Estimated by a model fitted to DFT

gallium nitride, Hf on the Ga site paired with Li in an interstitial position ($\mathrm{Hf_{Ga}}$–$\mathrm{Li_{i}}$) | ML-estimated HSE06 | binding energy E$_{b}$ for neutral defects (isolated defects minus complex): -0.39 eV
ferroelectric orthorhombic hafnium oxide, Be on the Hf site paired with Ti on the Hf site (BeHf–TiHf) | ML-HSE06 | binding energy E$_{b}$ for $\mathrm{Be_{Hf}}$[-2] + $\mathrm{Ti_{Hf}}$[-1] ⇌ ($\mathrm{Be_{Hf}}$-$\mathrm{Ti_{Hf}}$)[-3] (isolated defects minus complex): -0.12 eV
4H-silicon carbide in P6$_{3}$mc, Cu on the C site paired with Mn on the Si site (CuC–MnSi) | ML-predicted HSE06 | binding energy E$_{b}$ for neutral defects (isolated defects minus complex): 1.87 eV
monoclinic ZrO2 in P21/c, Hf on Zr's site next to S on O's site | ML-predicted HSE06 | binding energy E$_{b}$ for $\mathrm{Hf_{Zr}}$[0] + $\mathrm{S_{O}}$[+6] ⇌ ($\mathrm{Hf_{Zr}}$-$\mathrm{S_{O}}$)[+6] (isolated defects minus complex): -0.02 eV
tetragonal strontium titanate, C on the O site paired with Cu in an interstitial position ($\mathrm{C_{O}}$–$\mathrm{Cu_{i}}$) | ML-estimated HSE06 | binding energy E$_{b}$ for $\mathrm{C_{O}}$[-2] + $\mathrm{Cu_{i}}$[+1] ⇌ ($\mathrm{C_{O}}$-$\mathrm{Cu_{i}}$)[-1] (isolated defects minus complex): 0.64 eV
2H-tungsten disulfide, Se on the S site paired with H in an interstitial position ($\mathrm{Se_{S}}$–$\mathrm{H_{i}}$) | estimated HSE06 | binding energy E$_{b}$ for Fermi energy at mid-gap (isolated defects minus complex): 0.12 eV
diamond cubic Si in Fd-3m, interstitial Cr next to interstitial Na | surrogate HSE06 | binding energy E$_{b}$ for $\mathrm{Cr_{i}}$[+1] + $\mathrm{Na_{i}}$[+1] ⇌ ($\mathrm{Cr_{i}}$-$\mathrm{Na_{i}}$)[+2] (isolated defects minus complex): -0.18 eV